Values estimated by a neural network (not first-principles results):

Ge8H34Co4N4O18P6 (space group P-1); ML-r2SCAN+rVV10; splitting between the lowest CB and the next like-spin CB 0.0 eV